compound & functional & remark & work of separation [J/m²] \\
\hline
P63/mmc K3Sb(10-10) on F-43m BN(110) & ML-r²SCAN+rVV10 & this method failed a lab check & 0.34 \\